Surrogate-model predictions

estimated r2SCAN+rVV10 predicts that Al(111)/OsB2(110) (remark: this method has passed no lab check, and failed one on pairs that react) has a work of separation of 2.7 J/m².
estimated r2SCAN+rVV10 gives P63/mmc Dy(10-11) on Pm-3m LiTl(100) a work of separation of 2.1 J/m².
estimated r2SCAN+rVV10 gives LiGa(100) (Fd-3m)/Sr(10-10) (P63/mmc) a work of separation of 1.2 J/m².
estimated r2SCAN+rVV10 predicts that R-3m HgIn(01-12) on Pnma SrIn2O4(100) (remark: this method failed a lab check: work of separation) has a work of separation of 1.5 J/m².
estimated r2SCAN+rVV10 gives Mo2GaC(0001) (P63/mmc)/Ir(110) (Fm-3m) a work of separation of 6.1 J/m².
estimated r2SCAN+rVV10 predicts that BaTiO3(110) (P4mm)/SiO2(10-11) (P3221) has a work of separation of 2.4 J/m².
estimated r2SCAN+rVV10 predicts that P63/mmc Mg(10-10) on Fm-3m ZrB12(111) has a work of separation of 4 J/m².
estimated r2SCAN+rVV10 gives NiB(111) (Cmcm)/AuSn(0001) (P63/mmc) a work of separation of 2.1 J/m².
estimated r2SCAN+rVV10 predicts that WC(10-10) (P-6m2)/MnPd(101) (P4/mmm) has a work of separation of 3.2 J/m².
estimated r2SCAN+rVV10 predicts that In(101) (I4/mmm)/Ni(110) (Fm-3m) has a work of separation of 3.1 J/m².
estimated r2SCAN+rVV10 gives C2/c SrAl4O7(001) on R-3m RbTbSe2(10-14) a work of separation of 0.8 J/m².
estimated r2SCAN+rVV10 predicts that Cmc21 BaMgF4(010) on Fd-3m Ge(100) has a work of separation of 0.4 J/m².
estimated r2SCAN+rVV10 predicts that MgB2(10-11) (P6/mmm)/WSi2(001) (I4/mmm) has a work of separation of 2.7 J/m².
estimated r2SCAN+rVV10 predicts that Pm-3m YPd3(111) on R3m MoS2(0001) (remark: this method failed a lab check: work of separation) has a work of separation of 1.3 J/m².
estimated r2SCAN+rVV10 predicts that Au(111)/Sb2O3(100) (remark: this method failed a lab check: a work of adhesion's change between two substrates) has a work of separation of 0.6 J/m².
estimated r2SCAN+rVV10 predicts that HfRu(100) (Pm-3m)/Mo2N(001) (I41/amd) has a work of separation of 4.3 J/m².